Estimated by a model fitted to DFT

crystal	symmetry	case	method	remark	result
ceria (CeO2)	Fm-3m	interstitial Co next to interstitial N	estimated HSE06	shallow levels aren't counted	ε(0/-) − Ev 3.35 eV
wurtzite ZnO	-	Na–I defect pair (Na_i–I_O)	ML-estimated HSE06	-	binding energy ((I_O-Na_i)²⁺ formed from I_O⁺ + Na_i⁺, positive means attraction) -0.28 eV
C	Fd-3m	Sb-vacancy complex (V_C–Sb_C)	estimated HSE06	shallow levels aren't counted	ε(0/-) − Ev 2.26 eV
cubic In2O3	-	Na–Al defect pair (Na_i–Al_In)	ML-estimated HSE06	-	binding energy (neutral defects, positive means attraction) 0.22 eV
rutile TiO2	-	Cu–Ag defect pair (Cu_i–Ag_Ti)	ML-estimated HSE06	shallow levels aren't counted	Ec − ε(0/-) 2.34 eV
corundum Al2O3	-	migration of the K_Al–V_Al pair, net charge -5	ML-predicted HSE06	-	migration barrier 2.59 eV
sinoite (Si2N2O)	-	La–As defect pair (La_Si–As_Si)	ML-estimated HSE06	-	binding energy ((As_Si-La_Si)²⁺ formed from As_Si⁺ + La_Si⁺, positive means attraction) -0.01 eV
cubic AlAs	-	Na–Na defect pair (Na_Al–Na_Al)	ML-predicted HSE06	-	binding energy ((Na_Al-Na_Al)⁰ formed from Na_Al⁰ + Na_Al⁰, positive means attraction) 0.63 eV
fcc Al	-	migration of the Ba_Al–V_Al pair	estimated r2SCAN	-	migration barrier 1.51 eV
diamond cubic Si	Fd-3m	interstitial Cr next to interstitial Si	ML-HSE06	-	binding energy ((Cr_i-Si_i)⁺ formed from Cr_i⁺ + Si_i⁰, positive means attraction) 1.56 eV
monoclinic HfO2	P21/c	Te–Sc defect pair (Te_O–Sc_Hf)	surrogate HSE06	shallow levels aren't counted	ε(7+/5+) − Ev 0.55 eV
fluorite-type CaF2	-	As hopping between interstitial positions, singly positive	ML-estimated r2SCAN	-	migration barrier 1.1 eV